| Compound | Symmetry | Case | Theory | Remark | Conduction band minimum below the vacuum level [eV] |
|---|---|---|---|---|---|
| tetragonal silicon dioxide | I41/amd | (001)-oriented surface, from the bulk band edges | ML-HSE06 | - | 2.7 |
| Cu2UO2(PO4)2 | P-1 | (010) surface, from the bulk band edges | ML-HSE06 | - | 5.1 |
| hexagonal intermetallic OsCa2 | P63/mmc | (0001)-oriented surface, from the bulk band edges | ML-HSE06 | - | 1.9 |
| cubic barium strontium gold arsenide (BaSrAuAs) | F-43m | (331)-oriented surface, from the bulk band edges | ML-HSE06 | - | 2.3 |
| triclinic C8H12FNO4S | P-1 | (100)-oriented surface, from the bulk band edges | ML-HSE06 | - | 1.7 |
| monoclinic lanthanum aluminum nitride (LaAl7N8) | Cm | (001)-oriented surface, from the bulk band edges | ML-r2SCAN | - | 0.6 |
| CrCl3 | C2/c | (100) surface, from the bulk band edges | ML-HSE06 | - | 4.8 |
| orthorhombic gallium(III) oxide | Pccn | (010)-oriented surface, from the bulk band edges | ML-HSE06 | - | 4.3 |
| monoclinic double perovskite strontium yttrium niobate | - | (10-1)-oriented surface, from the bulk band edges | ML-r2SCAN | - | 2.4 |
| Ca5(PO4)3F | P63/m | (10-10) surface, from the bulk band edges | ML-HSE06 | - | -0.3 |
| Tl6CrO6 | R-3 | (10-11) surface, from the bulk band edges | ML-r2SCAN | - | 3.0 |
| Cu2CoSeO6 | P21/c | (10-1) surface, from the bulk band edges | ML-r2SCAN+U | - | 5.4 |
| monoclinic strontium tantalum nitride (Sr2TaN3) | C2/c | (100)-oriented surface, from the bulk band edges | ML-HSE06 | - | 0.3 |
| tetragonal BaLaCuO2(AlO3) | P4bm | (100)-oriented surface, from the bulk band edges | ML-HSE06 | - | 3.9 |
| SrCrO4 | I41/a | (310) surface, from the bulk band edges | ML-HSE06 | - | 4.3 |
| orthorhombic cesium thulium zinc telluride (CsTmZnTe3) | Cmcm | (021)-oriented surface, from the bulk band edges | ML-HSE06 | 4f levels left out | 2.8 |
| TlMgCl3 | Pm-3m | (211) surface, from the bulk band edges | ML-r2SCAN+U | - | 2.9 |
| CoFeF6 | P6/m | (11-20) surface, from the bulk band edges | ML-r2SCAN+U | - | 7.7 |
| monoclinic nickel indium oxide (Ni2In2O5) | C2/c | (001)-oriented surface, from the bulk band edges | ML-r2SCAN | - | 4.8 |
| monoclinic barium yttrium phosphide (Ba3Y2P4) | C2/c | (101)-oriented surface, from the bulk band edges | ML-r2SCAN | - | 2.0 |
| monoclinic iron diphosphide | P21/c | (100)-oriented surface, from the bulk band edges | ML-r2SCAN | - | 4.8 |
| monoclinic Pb2As3O6Cl | P21/m | (013)-oriented surface, from the bulk band edges | ML-HSE06 | - | 2.1 |
| tetragonal strontium nickel hydride (SrNiH4) | I4/mcm | (112)-oriented surface, from the bulk band edges | ML-r2SCAN | - | 2.9 |
| tetragonal PbAlO(BO3) | I-42d | (101)-oriented surface, from the bulk band edges | ML-r2SCAN+U | - | 2.3 |
| tetragonal Mg3AlSbO7 | I4mm | (110)-oriented surface, from the bulk band edges | ML-r2SCAN | - | 3.6 |
| Cd8Se7S | F-43m | (110) surface, from the bulk band edges | ML-r2SCAN | - | 5.0 |
| ZnZrN2 | I41/amd | (001) surface, from the bulk band edges | ML-HSE06 | - | 2.6 |
| monoclinic zirconium titanate | P2/c | (001)-oriented surface, from the bulk band edges | ML-r2SCAN+U | - | 4.3 |
| AgAlSeS | Cc | (110) surface, from the bulk band edges | ML-HSE06 | - | 3.8 |
| monoclinic Li2Ga2SSe3 | C2 | (021)-oriented surface, from the bulk band edges | ML-r2SCAN | - | 3.5 |
| orthorhombic lithium titanium nitride (Li5TiN3) | Imm2 | (132)-oriented surface, from the bulk band edges | ML-HSE06 | - | 0.3 |
| monoclinic RbCa(NH2)3 | P21/c | (021)-oriented surface, from the bulk band edges | ML-HSE06 | - | 0.6 |